Estimates, from a fitted model

Columns: ML-estimated heat conductivity [W/(cm K)]; ML-estimated bulk modulus [GPa]
TlBr3 is 0.00433 12.7
BeIn2Se4 is 0.0261 42.1
PrZrAgSe4 is 0.0082 61
ScSiGe is 0.341 96
Re3As4 is 0.099 174
NdKO2 is 0.0403 76
TlAg9S5 (R-3c) is 0.00229 54
CuCo1.12Ge0.88S4 is 0.0257 80
Re3Te4Cl is 0.0130 29.5
HfCl5 is 0.0131 11.3
SnMgP2 is 0.078 63
AgO2 is 0.136 79
Cd0.85Hg0.15ZrS3 is 0.0144 69
NiSb3 is 0.213 88
Bi3Li3SeO8 is 0.0109 52
LiNb0.1Ta0.9O3 is 0.0390 135
PdRe3Zn2Sr6O16 is 0.0195 144
PdNb2S6 is 0.130 51
samarium pyrogermanate (Sm2Ge2O7) is 0.0256 139
Ti0.3Ga0.7Se is 0.0408 35.5
Yb2.82Dy0.18Al5O12 is 0.061 186
Al2Ce3S9 is 0.0138 70
Sc0.5Yb1.5Si2O7 is 0.0387 156
Ir2Ge3Se3 is 0.114 133
Al2Mn2O7 is 0.073 194
Fe3Sb2I4O4 is 0.0169 23.4
Rb3Ge2IBr6 is 0.00346 12.3
Zr0.67Ti0.33CoSb is 0.123 133
SnCrS3 is 0.0153 46.2
HfS0.05Te1.95 is 0.0216 30.6
LaAs2Au is 0.107 88
CuAs5HO14 is 0.0448 50.1